Estimated by a model fitted to DFT

Q: What does ML-predicted HSE06 give for the Ga_C-Sn_Si complex in 3C-SiC (F-43m)?
A: The binding energy at E_F = the valence band's top is 0.2 eV.